Predictions of a model fitted to DFT for real and hypothetical materials (not calculations).

When K on Ba's site in Ba2CaWO6 (I4/m) (in the growth that favours it most) is calculated with ML-r2SCAN with HSE06 band edges (remark: further charges may be stable), the formation energy with Fermi level in mid gap is -0.08 eV.
When Ru_{i} in RuZrO4 (P21/c, no. 14) (in the growth that favours it most) is calculated with ML-r2SCAN with HSE06 band edges (remark: further charges may be stable), the formation energy with Fermi level in mid gap is 2.84 eV.
When Pb on Tm's site in Sm2Tm3Nb5O20 (P-1) (in the growth that favours it most) is calculated with ML-r2SCAN with HSE06 band edges (remark: further charges may be stable), the formation energy with Fermi level in mid gap is 0.72 eV.
We ran ML-r2SCAN with HSE06 band edges on F_{O} in BaMo4O16P2 (I-42m, no. 121) (in the growth that favours it most) (remark: further charges may be stable) and found that its formation energy with Fermi level in mid gap is 1.13 eV.